a-Si–Mg–Al–O (25.8 at.% Si, 7.3 at.% Mg, 3.3 at.% Al and 63.7 at.% O); ML-HSE06 (remark: a learned potential made the glass); predicted gap with tail states 5.64 eV
Ag1 Al1 O6 Ti2 (P21/m); ML-r2SCAN (remark: without LO-TO splitting); highest zone-center phonon frequency 874 cm-1
amorphous Si80Mn20 oxide; ML-r²SCAN+rVV10 (remark: a learned potential made the glass); Young's modulus 62 GPa
Fe4Rh5Pt (P1); ML-r2SCAN; phonon-limited resistivity at 300 K 22.4 μΩ cm
(1 1 -3)-oriented Ge2 Mn3 Ta1 surface (C2/m); ML-r2SCAN; adsorption energy of F by r2SCAN -1.77 eV
Ag3Bi2IrPd10 (P4/mmm), Ag and Bi on each other's sites, charge: 0; ML-r2SCAN; energy to exchange two nearby atoms -0.01 eV
Cl6 Cs2 In1 K3 (C2/m); ML-r²SCAN+rVV10; hole mass 8.4 m_e
N15 O1 Tc1 Zn15 (Cm); ML-r2SCAN; formation energy -0.09 eV/atom